Estimated by a model fitted to DFT

surrogate r²SCAN+rVV10 gives Nb21S8(100) (I4/m)/TaS2(0001) (P6_3/mmc) a work of separation of 2.2 J/m². surrogate r²SCAN+rVV10 predicts that Li3P(0001) (P6_3/mmc)/SrZn2P2(0001) (P-3m1) has a work of separation of 1.5 J/m².